Machine-learning estimates, not calculations

## polar orthorhombic HfO2, vacancy of Hf next to interstitial N
ML-estimated HSE06 results
remark: shallow levels aren't counted
transition level below conduction band (+2/+1): 4.92 eV